Compound & Symmetry & System & Functional & Remark & (+1/0) CTL above the VBM [eV] \\
\hline
Ga2Ca5Sb6 & Pbam & selenium on the antimony site & ML-r2SCAN+rVV10 with HSE06 band edges & further charges may be stable & 0.31 \\
ordered LiTa0.75Nb0.25O3 & R3 & tungsten on the tantalum site & ML-HSE06 hybrid DFT & further charges may be stable & 4.17 \\